formula & symmetry & theory & stiffness coefficient c$_{13}$ [GPa] \\
\hline
Cu$_{6}$GaPt & No. 187 & ML-DFT-r2SCAN & 116 \\
LaSr$_{2}$NiF$_{8}$ & No. 10 & ML-r2SCAN+U & 49 \\
Ba$_{5}$LaAl$_{4}$ & No. 12 & ML-DFT-r2SCAN & 6 \\
Zn$_{3}$PdAl$_{12}$ & No. 31 & ML-DFT-r2SCAN & 70 \\
CaGaAl$_{5}$ & No. 123 & ML-DFT-r2SCAN & 43 \\
Sc6Al3FeSi2Ir2 & P-1 & ML-DFT-r2SCAN & 66 \\
Y2Cu2Zn & C2/c & ML-DFT-r2SCAN & 64 \\
BaCu$_{4}$Ga & No. 65 & ML-DFT-r2SCAN & 56 \\
Y$_{3}$Th$_{2}$B$_{2}$N$_{3}$ & No. 139 & ML-DFT-r2SCAN & 75 \\
NbAg$_{3}$Zn$_{2}$ & No. 123 & ML-DFT-r2SCAN & 110 \\
Ba3Al2MoO9 & C2/m & ML-r2SCAN+U & 73 \\
Sc$_{2}$TiZn$_{6}$ & No. 146 & ML-DFT-r2SCAN & 55 \\
Sc3Ga6Ag2Rh2N4 & C2/m & ML-DFT-r2SCAN & 92 \\
Zr$_{2}$NbC$_{3}$ & No. 164 & ML-DFT-r2SCAN & 140 \\
Sr$_{9}$Y$_{6}$Ru$_{10}$O$_{35}$ & No. 33 & ML-DFT-r2SCAN & 114 \\
Mg$_{5}$Mn$_{3}$NbPt$_{6}$ & No. 71 & ML-DFT-r2SCAN & 98 \\